Machine-learning estimates, not calculations

With ML-estimated r2SCAN, we obtain for interstitial Pd in charge state +1 in rutile GeO2 a diffusion barrier of 0.36 eV.
With ML-estimated r2SCAN, we obtain for interstitial H atoms [-1] in tetragonal SrTiO3 a diffusion barrier of 0.79 eV.
With estimated r2SCAN, we obtain for vacancy-mediated C_P (V_P partner) in charge state +2 in zinc-blende GaP a migration energy of 2.43 eV.
Calculations on Br_int(+1) in Cu2O (cuprite) with surrogate r2SCAN yield an energy barrier for diffusion (excluding formation) of 0.35 eV.
Calculations on Br_O + V_O complex in charge state -1 in HfSiO4 (I41/amd) (zircon-type) with ML-predicted r2SCAN yield a migration barrier of 4.36 eV.
Calculations on the W_Si–V_Si complex carrying total charge +2 in 3C-SiC with ML-predicted r2SCAN yield a rate-limiting migration barrier of 5.84 eV.
With ML-r2SCAN, we obtain for the -3 state of mobile interstitial N in HfO2 (monoclinic) a migration enthalpy of 2.35 eV.
Calculations on the +1 state of Pd_i in ZrO2 (P21/c) (monoclinic) with ML-r2SCAN yield a hopping barrier for long-range diffusion of 2.74 eV.